Estimates for ideal, clean interfaces

When Fm-3m ZrB12(100) on Pm-3n Nb3Sn(100) is calculated with estimated r²SCAN+rVV10, the W$_{sep}$ is 5.01 J/m^2.
When a tetragonal TaTe$_4$(100)/cubic V$_3$Ge(100) stack is calculated with estimated r²SCAN+rVV10, the W$_{sep}$ is 2.6 J/m^2.
We ran estimated r²SCAN+rVV10 on a monoclinic MoO$_2$(010)/tetragonal MnPt(101) stack and found that its W$_{sep}$ is 1.92 J/m^2.
We ran estimated r²SCAN+rVV10 on P42/nmc Zn3P2(001) on Fm-3m NaCl(100) and found that its W$_{sep}$ is 0.46 J/m^2.
When a hexagonal Ho(0001)/trigonal SrMg$_2$Bi$_2$(0001) stack is calculated with estimated r²SCAN+rVV10 (remark: this method failed a lab check: work of separation), the W$_{sep}$ is 1.58 J/m^2.
We ran estimated r²SCAN+rVV10 on a hexagonal Lu(10$\bar{1}$1)/tetragonal CaCrO$_4$(100) stack (remark: this method failed a lab check: work of separation) and found that its W$_{sep}$ is 3.84 J/m^2.
When a cubic YN(100)/monoclinic Lu$_2$Si$_2$O$_7$(110) stack is calculated with estimated r²SCAN+rVV10, the W$_{sep}$ is 1.36 J/m^2.
When an orthorhombic HfSi(001)/TiO$_2$(110) [P4$_2$/mnm] stack is calculated with estimated r²SCAN+rVV10 (remark: this method failed a lab check: work of separation), the W$_{sep}$ is 1.5 J/m^2.